Surrogate-model predictions

When perovskite Ti3AlC(110) with a cubic HoTe(100) overlayer is calculated with surrogate r2SCAN+rVV10, the work of separation W_sep is 2.26 J/m2.
We ran surrogate r2SCAN+rVV10 on orthorhombic Ca2Sn(100) with a tetragonal ZrH2(112) overlayer (remark: this method failed a lab check: work of separation) and found that its work of separation W_sep is 1.7 J/m2.
We ran surrogate r2SCAN+rVV10 on orthorhombic Ta3S2(010) with a cubic Cu3Au(100) overlayer and found that its work of separation W_sep is 1.22 J/m2.
We ran surrogate r2SCAN+rVV10 on cubic CoAl(110) with a tetragonal Pt3Ge(101) overlayer and found that its work of separation W_sep is 3.65 J/m2.